Values estimated by a neural network for known or invented materials (not first-principles results):

Crystal, Symmetry, Theory, Average volume per atom [A^3/atom]
YScB₆O₁₂, Pccn, ML-DFT (r2SCAN), 9.1